Compound & Symmetry & System & Method & Remark & Result \\
\hline
Pt3CTe & I4/mmm, #139 & (001) facet & ML-r²SCAN+rVV10 & - & work function 4.47 eV \\
Nb4CuSnBr2O16 & C2/m, #12 & - & ML-r²SCAN & - & electron effective mass 4.2 electron masses \\
P2_13 RuSi(100) with a Fm-3m Co2FeAl(100) overlayer & - & - & ML-r²SCAN+rVV10 with HSE06 band edges & this method failed a lab check & electron barrier 0.41 eV \\
K3OBr & Pm-3m & - & ML-r²SCAN and r²SCAN+rVV10 & - & static dielectric constant 10.7 \\
Ba2NiPdN & P4/mmm, #123 & - & ML-r²SCAN & - & formation energy -0.54 eV per atom \\
β-In0.25Ga1.75O3/β-Al1.25In0.5Ga0.25O3 on β-AlIn0.25Ga0.75O3(−201) & - & - & an ML model of a dielectric-dependent hybrid with spin–orbit coupling & this method failed a lab check & hole barrier from the first layer into the second 0.04 eV \\
C6H6AgBrLa4O4 & P-1, #2 & - & ML-r²SCAN+rVV10 & - & shear modulus 24.8 GPa \\
ZnCu4Pd4 & P-4c2, #116 & - & ML-r²SCAN & - & plasma frequency 5.60 eV \\